Properties predicted by machine learning for real and hypothetical materials:

Crystal  Space group  Functional  Estimated band gap [eV]
Zn16Si8O31Te  P1  ML-hybrid DFT (HSE06)  3.08
Al<sub>6</sub>Co<sub>5</sub>B<sub>3</sub>RuO<sub>21</sub>  P2<sub>1</sub>, monoclinic  ML-hybrid DFT (HSE06)  2.58
V<sub>2</sub>Tl<sub>4</sub>O<sub>7</sub>  P-3m1, trigonal  ML-GW (G0W0 from r2SCAN)  3.81
AuCuBr<sub>4</sub>  C2/c, monoclinic  ML-hybrid DFT (HSE06)  1.02